1. Ca0.5Pb0.5HfO3/BiGa0.5Y0.5O3 on LaInO3(001): an ML model of a dielectric-dependent hybrid + spin-orbit coupling (remark: this method failed a lab check) conduction-band offset (second layer minus the first layer) -1.17 eV
2. LaScO3/BiAl0.25Sc0.75O3 on KTaO3(001): an ML model of a dielectric-dependent hybrid + spin-orbit coupling (remark: this method failed a lab check) conduction-band offset (second layer minus the first layer) -1.90 eV
3. SrZrxHf1−xO3 (x = 0.25)/PbHfxTi1−xO3 (x = 0.25) heterostructure grown on SrSnO3(001): an ML model of a dielectric-dependent hybrid + spin-orbit coupling (remark: this method failed a lab check) conduction-band offset (second layer minus the first layer) -2.28 eV
4. PbZrxHf1−xO3 (x = 0.25)/KxNa1−xTaO3 (x = 0.5) heterostructure grown on BaSnO3(001): an ML model of a dielectric-dependent hybrid + spin-orbit coupling (remark: this method failed a lab check) conduction-band offset (second layer minus the first layer) -0.54 eV